Estimated by a model fitted to DFT

ML-hybrid DFT (HSE06) gives the Te–C complex (Te_O–C_i) in baddeleyite-type HfO2 a binding energy (positive if they attract) (Te_O(+4) + C_i(+4) → Te_O–C_i(+8)) of -2.12 eV.